Machine-learning estimates, not calculations

monoclinic HfO2, P_O–V_O pair in the -1 charge state; ML-HSE06; migration enthalpy: 3.22 eV
ZrO2 (P42/nmc), diffusing Ni interstitials with charge +2, tetragonal; ML-predicted HSE06; migration energy: 2.28 eV
CdTe, substitutional O on the Te sublattice diffusing with a Te vacancy carrying total charge +2, zinc-blende; estimated r2SCAN; diffusion barrier: 1.23 eV
MgO (Fm-3m), diffusing N interstitials in charge state -3, rock-salt; surrogate r2SCAN; energy barrier for diffusion (excluding formation): 2.05 eV
TiO2, Pd(i) in the +4 charge state, anatase; surrogate r2SCAN; activation energy for migration: 1.64 eV
LiTaO3 (R3c), mobile interstitial S [-2], rhombohedral; estimated r2SCAN; migration energy: 1.25 eV
La2O3 (P-3m1), S atom at an interstitial site in charge state 0, hexagonal; surrogate HSE06; migration energy: 0.94 eV